Within ML-r2SCAN+rVV10, KAgHfCl6 (P-31c, #163) is found to have an estimated band gap Eg of 3.39 eV.